Estimated by a model fitted to DFT

{"compound": "I4/mcm Ta2Si(112) on P-421m BaSe3(100)", "method": "ML-predicted r2SCAN+rVV10", "remark": "this method failed a lab check: work of separation", "ideal work of separation [J/m²]": 2.54}
{"compound": "Pm-3m RbCaF3(110) on Pnnm PtO2(010)", "method": "ML-predicted r2SCAN+rVV10", "ideal work of separation [J/m²]": 1.34}
{"compound": "cubic YbIn(100) on top of trigonal hafnium disulfide (0001)", "method": "ML-predicted r2SCAN+rVV10", "remark": "this method failed a lab check: work of separation", "ideal work of separation [J/m²]": 1.62}
{"compound": "orthorhombic niobium monoboride (010) on top of monoclinic bismuth vanadate (110)", "method": "ML-predicted r2SCAN+rVV10", "remark": "this method failed a lab check: work of separation", "ideal work of separation [J/m²]": 2.44}
{"compound": "tetragonal zirconium silicon sulfide (001) on top of cubic ZrRu(110)", "method": "ML-predicted r2SCAN+rVV10", "ideal work of separation [J/m²]": 2.04}
{"compound": "tetragonal Y2BiO2(101) on top of orthorhombic Nb3B4(001)", "method": "ML-predicted r2SCAN+rVV10", "ideal work of separation [J/m²]": 1.89}
{"compound": "Pm-3m LaPd3(110) on Pm-3m LaSn3(110)", "method": "ML-predicted r2SCAN+rVV10", "ideal work of separation [J/m²]": 2.62}
{"compound": "Fd-3m MgCu2(100) on P42/mnm ZnF2(100)", "method": "ML-predicted r2SCAN+rVV10", "remark": "this method failed a lab check: work of separation", "ideal work of separation [J/m²]": 1.98}
{"compound": "cubic Co2MnGa(111) on top of tetragonal Gd2BiO2(101)", "method": "ML-predicted r2SCAN+rVV10", "ideal work of separation [J/m²]": 2.25}
{"compound": "Sc(0001) on NiGe(210) (MnP structure)", "method": "ML-predicted r2SCAN+rVV10", "remark": "this method has passed no lab check, and failed one on pairs that react", "ideal work of separation [J/m²]": 3.19}
{"compound": "tetragonal tungsten disilicide (101) on top of hexagonal YCu5(10-10)", "method": "ML-predicted r2SCAN+rVV10", "ideal work of separation [J/m²]": 3.22}
{"compound": "cubic AuZn(100) on top of rhombohedral Sb2TeSe2(0001)", "method": "ML-predicted r2SCAN+rVV10", "remark": "this method failed a lab check: work of separation", "ideal work of separation [J/m²]": 0.7}